Estimated by a model fitted to DFT

Formula	Method	Remark	Work of separation [J/m²]
orthorhombic Ga(100) on top of rhombohedral InF3(0001)	ML-r²SCAN+rVV10	this method failed a lab check: work of separation	0.64
hexagonal Dy(10-10) on top of orthorhombic PtGe2(010)	ML-r²SCAN+rVV10	-	3.23
Imm2 Cu2GeTe3(101) on Pnma Cd2GeAs4(100)	ML-r²SCAN+rVV10	this method failed a lab check: work of separation	0.77
cubic VTc(111) on top of cubic LaNi2(111)	ML-r²SCAN+rVV10	-	3.16
Pb(001) on Sr-ended SrZrO3(010) (orthorhombic perovskite structure)	ML-r²SCAN+rVV10	this method failed a lab check: a work of adhesion's change between two substrates	0.62
hexagonal CoSn(20-21) on top of orthorhombic Cr3C(001)	ML-r²SCAN+rVV10	-	4.16
HfO2(100) (Pca21) on top of cubic Ca3SnO(110)	ML-r²SCAN+rVV10	-	1.02
cubic ScRh3(100) on top of tetragonal Cu2HgGeS4(001)	ML-r²SCAN+rVV10	this method failed a lab check: work of separation	2.73
tetragonal Ni2B(101) on top of rhombohedral NaYS2(10-14)	ML-r²SCAN+rVV10	this method failed a lab check: work of separation	1.5
Li(110) bonded to MnP-structured NiGe(210)	ML-r²SCAN+rVV10	this method has passed no lab check, and failed one on pairs that react	2.11
monoclinic MoTe2(001) on top of orthorhombic FeAl6(100)	ML-r²SCAN+rVV10	-	0.77
orthorhombic Pd2B(010) on top of hexagonal ZnO(11-20)	ML-r²SCAN+rVV10	this method failed a lab check: work of separation	1.34